{"compound": "amorphous P67Hf28Ta5 oxide", "method": "ML-r2SCAN+rVV10", "remark": "a learned potential made the glass", "E-modulus [GPa]": 65}
{"compound": "amorphous B46Si30C24 at 2.464 g/cm³", "method": "ML-r2SCAN+rVV10", "remark": "a learned potential made the glass", "E-modulus [GPa]": 222}
{"compound": "a-Mo–Zr–Si (61 at.% Mo, 30 at.% Zr and 9 at.% Si)", "method": "ML-DFT-r2SCAN", "remark": "a learned potential made the glass; the modulus is about 15% above a fully relaxed glass's", "E-modulus [GPa]": 127}
{"compound": "glassy Ge–As (71 at.% Ge and 29 at.% As)", "method": "ML-r2SCAN+rVV10", "remark": "a learned potential made the glass", "E-modulus [GPa]": 62}
{"compound": "amorphous Si92Zr8 oxynitride with 21% N", "method": "ML-r2SCAN+rVV10", "remark": "a learned potential made the glass", "E-modulus [GPa]": 98}
{"compound": "glassy GeSrAlLuOx (Ge:Sr:Al:Lu = 40:33:23:4)", "method": "ML-r2SCAN+rVV10", "remark": "a learned potential made the glass", "E-modulus [GPa]": 70}
{"compound": "glassy niobium germanium calcium oxide (Ge/(Nb+Ge+Ca) = 0.16, Ca/(Nb+Ge+Ca) = 0.05)", "method": "ML-r2SCAN+rVV10", "remark": "a learned potential made the glass", "E-modulus [GPa]": 63}
{"compound": "amorphous In62Te19Zn13Mo6 oxide", "method": "ML-r2SCAN+rVV10", "remark": "a learned potential made the glass", "E-modulus [GPa]": 86}
{"compound": "glassy tantalum tungsten oxide (W/(Ta+W) = 0.17)", "method": "ML-r2SCAN+rVV10", "remark": "a learned potential made the glass", "E-modulus [GPa]": 77}
{"compound": "amorphous La46As27S27", "method": "ML-r2SCAN+rVV10", "remark": "a learned potential made the glass", "E-modulus [GPa]": 53}
{"compound": "glassy HfAlYOx (Hf:Al:Y = 42:40:18)", "method": "ML-r2SCAN+rVV10", "remark": "a learned potential made the glass", "E-modulus [GPa]": 143}
{"compound": "amorphous Ge19Sn28Te53", "method": "ML-r2SCAN+rVV10", "remark": "a learned potential made the glass", "E-modulus [GPa]": 25.8}